Estimates, from a fitted model

ML-estimated fundamental gap [electronvolts]:
Cd0.6Hg1.4BiVO6, 2.61
Hf0.2Zr0.8O2, 5.15
InAs0.42Sb0.58, 0.11
Ba2CuO3, 1.35
MgCo0.8Ni0.2GeO4, 3.60
Cu0.75Ag0.192Tl0.008InTe2, 0.95
Tb0.21Er0.79VO4, 3.61
Cs0.08K1.92Co3S4 (space group P2/c), 1.08
Ba0.97Sr0.03H2, 3.59
SrY2Zr0.04Ta1.96N6, 1.71
Ge2MgNd6Se14, 1.87
C4K2N4PtS2, 3.71
CsHgSbGe0.6Se2.4, 1.69
Sc0.1La0.9O1.4H0.2, 4.66
TlRb1.5Ag1.5S2, 1.79
BCaO5V, 2.98